At the ML model of the study of adsorption in HSE06+D4 (starting from r2SCAN's structures) level, the (012) surface of WTi [Pmma] shows an energy of adsorption of chlorine from D4-corrected HSE06 of -2.88 eV.
According to an ML model of the study of adsorption in HSE06+D4 (starting from r2SCAN+rVV10's structures), a (001)-oriented BaHo2CoO5 surface [Pnma, #62] has an energy of adsorption of sulfur from D4-corrected HSE06 of -0.82 eV.